{"formula": "monoclinic Ba3F16Mn2Sn3", "sg": "C2/c", "xc": "ML-HSE06", "estimated least direct gap [eV]": 4.6}